Predictions of a model fitted to DFT

With ML-DFT-r2SCAN, we obtain for rhombohedral NbBi$_{6}$O$_{12}$ [R-3] a resistivity–mean free path product (ρλ) of 47.7 ×10⁻¹⁶ Ω m².

With ML-DFT-r2SCAN, we obtain for orthorhombic Ga$_{2}$AuAg$_{5}$ [Immm] a resistivity–mean free path product (ρλ) of 11.6 ×10⁻¹⁶ Ω m².

With ML-r²SCAN+rVV10, we obtain for Pt2Bi5 [C2/c] a resistivity–mean free path product (ρλ) of 22.5 ×10⁻¹⁶ Ω m².

With ML-DFT-r2SCAN, we obtain for Ca2PbGe2 [P212121] a resistivity–mean free path product (ρλ) of 62.7 ×10⁻¹⁶ Ω m².

Calculations on Sr2Si4InAl3 [P-4m2] with ML-DFT-r2SCAN yield a resistivity–mean free path product (ρλ) of 19.2 ×10⁻¹⁶ Ω m².

With ML-DFT-r2SCAN, we obtain for cubic RuInMg$_{2}$Ba$_{6}$ [Fm-3m] a resistivity–mean free path product (ρλ) of 34.0 ×10⁻¹⁶ Ω m².

Calculations on trigonal Al$_{3}$ZrCa$_{2}$ [P31m] with ML-DFT-r2SCAN yield a resistivity–mean free path product (ρλ) of 24.0 ×10⁻¹⁶ Ω m².

With ML-DFT-r2SCAN, we obtain for rhombohedral ZnPdMgBa [R3m] a resistivity–mean free path product (ρλ) of 17.5 ×10⁻¹⁶ Ω m².

Calculations on La6SiRh2Te3 [C2/m] with ML-r²SCAN+rVV10 yield a resistivity–mean free path product (ρλ) of 37.4 ×10⁻¹⁶ Ω m².

Calculations on tetragonal Rh$_{4}$Pt$_{2}$Ir$_{4}$Sn$_{2}$Sc [I-42m] with ML-DFT-r2SCAN yield a resistivity–mean free path product (ρλ) of 14.1 ×10⁻¹⁶ Ω m².

With ML-DFT-r2SCAN, we obtain for orthorhombic In$_{3}$Sn$_{2}$ [Immm] a resistivity–mean free path product (ρλ) of 8.1 ×10⁻¹⁶ Ω m².

With ML-DFT-r2SCAN, we obtain for cubic Ta$_{2}$Gd$_{2}$O$_{7}$ [Fd-3m] a resistivity–mean free path product (ρλ) of 76 ×10⁻¹⁶ Ω m².